# Neural-network predictions for known or invented materials (not calculations)

orthorhombic ThCu2As2 in Pnma / ML-DFT (r2SCAN) / modulus of elasticity in shear 52 GPa